## Ge–As–Te glass (26 at.% Ge, 43 at.% As and 31 at.% Te)
ML-r²SCAN+D3 results
remark: a learned potential made the glass
formation energy: 0.09 eV/atom